Estimated by a model fitted to DFT

crystal & method & remark & result \\
\hline
LaNbO$_4$ (110) covered by Sr$_2$Sn (101) & ML-r2SCAN+rVV10 & - & work of interfacial separation 1.5 J/m2 \\
NiO (100) covered by HfGe$_2$ (010) & ML-r2SCAN+rVV10 & this method failed a lab check: work of separation & work of interfacial separation 1.3 J/m2 \\
YOF (0001) covered by GaAs (110) & ML-r2SCAN+rVV10 & - & work of interfacial separation 0.2 J/m2 \\
Ru (0001) deposited on litharge-type SnO (001) & ML-r2SCAN+rVV10 & this method failed a lab check: a work of adhesion's change between two substrates & work of separation (WoS) 1.8 J/m2 \\
V$_3$Sn (110) covered by Cu$_3$Al (100) & ML-r2SCAN+rVV10 & - & work of interfacial separation 4.1 J/m2 \\
Ag$_2$BaSnS$_4$ (001) covered by RhSi (110) & ML-r2SCAN+rVV10 & this method failed a lab check: work of separation & work of interfacial separation 1 J/m2 \\
hexagonal NbN (10$\bar{1}$1) covered by SiTe$_2$ (01$\bar{1}$1) & ML-r2SCAN+rVV10 & - & work of interfacial separation 2.6 J/m2 \\
Pm-3m PrB6(111) on P63/mmc Ti(10-11) & ML-r2SCAN+rVV10 & - & work of interfacial separation 3.8 J/m2 \\
VIr$_3$ (100) covered by ZrMo$_2$ (111) & ML-r2SCAN+rVV10 & - & work of interfacial separation 6.2 J/m2 \\
P63/mmc Zr3Al3C5(0001) on Fd-3m LaMg2(111) & ML-r2SCAN+rVV10 & - & work of interfacial separation 2.1 J/m2 \\
TlCl (100) covered by cubic La (100) & ML-r2SCAN+rVV10 & this method failed a lab check: work of separation & work of interfacial separation 0.5 J/m2 \\
Fm-3m Co2MnSi(110) on Pm-3m ErMg(110) & ML-r2SCAN+rVV10 & - & work of interfacial separation 3.2 J/m2 \\
P42/mnm TaO2(101) on R-3m As(0001) & ML-r2SCAN+rVV10 & - & work of interfacial separation 0.7 J/m2 \\
hexagonal C (0001) covered by δ-NbN (100) & ML-r2SCAN+rVV10 & - & work of interfacial separation 0.6 J/m2 \\
I4/mmm SnF4(001) on Fd-3m C(100) & ML-r2SCAN+rVV10 & - & work of interfacial separation 0.3 J/m2 \\
La$_2$Zr$_2$O$_7$ (110) covered by BaSiN$_2$ (010) & ML-r2SCAN+rVV10 & - & work of interfacial separation 0.7 J/m2 \\
Cu$_2$O (110) covered by Ta$_2$Se$_3$ (10$\bar{1}$) & ML-r2SCAN+rVV10 & this method failed a lab check: work of separation & work of interfacial separation 0.9 J/m2 \\
Fe (110) covered by CoB (110) & ML-r2SCAN+rVV10 & - & work of interfacial separation 4.6 J/m2 \\
P63/mmc NiSb(10-10) on P63/mmc Ti2GaN(0001) & ML-r2SCAN+rVV10 & - & work of interfacial separation 3.1 J/m2 \\
hexagonal Si$_3$N$_4$ (0001) covered by WN (0001) & ML-r2SCAN+rVV10 & this method failed a lab check: work of separation & work of interfacial separation 4.1 J/m2 \\
Ir(111) on Nb2C(0001) (anti-CdI2 structure) & ML-r2SCAN+rVV10 & this method has passed no lab check, and failed one on pairs that react & work of separation (WoS) 6.2 J/m2 \\
P4/mmm MnPd(110) on Fm-3m Cu(100) & ML-r2SCAN+rVV10 & - & work of interfacial separation 3 J/m2 \\
SnSe (111) (Cmcm) covered by TbN (100) & ML-r2SCAN+rVV10 & - & work of interfacial separation 0.8 J/m2 \\
Cmcm ZrSi2(010) on Cmc21 BaZnF4(110) & ML-r2SCAN+rVV10 & this method failed a lab check: work of separation & work of interfacial separation 1.7 J/m2 \\